Estimated by a model fitted to DFT

We ran ML-estimated HSE06 on one In atom in place of a host Si atom in the first coordination shell of Bi at a site normally held by C in 4H-SiC (remark: shallow levels aren't counted) and found that its 0/-2 level relative to the VBM is 3.01 eV.

When O-site Te with an adjacent O vacancy in the +2 charge state in SrTiO3 [I4/mcm] (tetragonal) is calculated with ML-predicted r2SCAN, the diffusion barrier is 1.45 eV.

When Te at a site normally held by O immediately neighbouring an empty O lattice site in monoclinic ZrO2 is calculated with ML-estimated HSE06 (remark: shallow levels aren't counted), the transition level above valence band (+8/+6) is 0.28 eV.

When Al on Si's site next to Au on Si's site in silicon is calculated with estimated HSE06, the energy released by the reaction Al_Si(-1) + Au_Si(+1) → Al_Si–Au_Si(0) is 1.14 eV.

We ran surrogate HSE06 on a complex of a Be_Hf substitution and a H_i interstitial in monoclinic HfO2 and found that its binding energy (positive if they attract) (between neutral defects) is 5.19 eV.

We ran ML-HSE06 on Cr at an interstitial site and one C atom in place of a host Zn atom on neighbouring sites in wurtzite ZnO [P63mc] and found that its binding energy (positive if they attract) (C_Zn(+2) + Cr_i(+1) → C_Zn–Cr_i(+3)) is 0.33 eV.

When a C_i interstitial beside phosphorus replacing a germanium atom in α-Ge is calculated with estimated HSE06, the binding energy of the -1 complex is 1 eV.

We ran surrogate HSE06 on a nearest-neighbor pair of an extra, interstitial Fe atom and a Cr_i interstitial in rutile SnO2 (remark: shallow levels aren't counted) and found that its transition level above valence band (+4/+3) is 1.27 eV.

When Li on Si's site next to Li on Si's site in β-Si3N4 [P63/m] is calculated with ML-estimated HSE06 (remark: shallow levels aren't counted), the -1/-2 thermodynamic level (from VBM) is 1.47 eV.

When the Ti_Ga-Ni_i complex in wurtzite GaN [P63mc] is calculated with surrogate HSE06, the binding energy of the +1 complex is 0.24 eV.

We ran ML-estimated HSE06 on Te on O's site next to interstitial F in HfZrO4 [Pc] (an ordered alloy) and found that its neutral complex dissociation energy is 1.52 eV.

When C at a site normally held by O in the first coordination shell of an extra Co atom between lattice sites in α-Al2O3 is calculated with ML-estimated HSE06, the binding energy (positive if they attract) (C_O(+6) + Co_i(+2) → C_O–Co_i(+8)) is -2.97 eV.

When the Ge_C-Zn_C complex in cubic diamond (C) is calculated with estimated HSE06, the binding energy of the pair in charge state 0 is 1.96 eV.

We ran estimated HSE06 on the Se_P-P_i complex in zinc-blende GaP and found that its energy lowering upon pairing, Se_P(+1) + P_i(+1) → Se_P–P_i(+2) is -0.65 eV.

When the Nb-on-Ga substitution as a nearest neighbour of one Cl atom in an interstitial position in ZB GaAs is calculated with estimated HSE06, the stabilization energy of the pair in Nb_Ga(+1) + Cl_i(0) → Nb_Ga–Cl_i(+1) is 0.91 eV.

When the nearest-neighbour configuration of the V_O defect and a single Be atom replacing Si in α-quartz SiO2 [P3221] is calculated with ML-predicted HSE06, the stabilization energy of the pair in Be_Si(-1) + v_O(0) → Be_Si–v_O(-1) is 2.86 eV.

We ran ML-estimated HSE06 on an interstitial K atom in the first coordination shell of Mg occupying one Y site in C-type Y2O3 and found that its energy gain upon Mg_Y(0) + K_i(+1) → Mg_Y–K_i(+1) is 0.51 eV.

We ran surrogate HSE06 on a C_S substitution next to Ca replacing a W atom in 2H-WS2 (remark: shallow levels aren't counted) and found that its transition level above valence band (+1/0) is 0.09 eV.

When substitutional Mn on the Al sublattice beside Ge at an Al site in 2H-AlN is calculated with ML-HSE06, the binding energy at E_F = the valence band's top is -1.1 eV.

When the Cr interstitial carrying total charge +3 in bulk hexagonal BN is calculated with ML-predicted r2SCAN, the long-range migration barrier is 0.88 eV.

We ran estimated r2SCAN on Hf migration by the interstitial mechanism in GaSb [F-43m] (zinc-blende, charge +2) and found that its migration enthalpy is 1.51 eV.

When a K atom at an interstitial site next to interstitial Li in hexagonal La2O3 is calculated with ML-predicted HSE06, the binding energy associated with K_i(+1) + Li_i(-1) → K_i–Li_i(0) is 0.38 eV.

When a complex of the Mo_Ga substitutional defect and the N-on-O substitution at nearest-neighbour separation in β-Ga2O3 is calculated with ML-estimated HSE06 (remark: shallow levels aren't counted), the transition level above valence band (+1/0) is 2.61 eV.

When a F_Se substitution paired with Sb substituting for W in bulk 2H-WSe2 is calculated with estimated HSE06, the binding energy with pair and constituents neutral is 1.76 eV.

When a complex of Mg at a Ge site and a Sc_Ge substitution in rutile GeO2 is calculated with ML-estimated HSE06 (remark: shallow levels aren't counted), the -1/-2 level below the conduction band minimum is 2.28 eV.

When one K atom in place of a host In atom as a nearest neighbour of the H interstitial in bixbyite In2O3 [Ia-3] is calculated with ML-predicted HSE06, the binding energy for all-neutral constituents is 2.7 eV.

We ran ML-estimated r2SCAN on N-site Au with an adjacent N vacancy in TiN (rock-salt) and found that its energy barrier for diffusion (excluding formation) is 3.67 eV.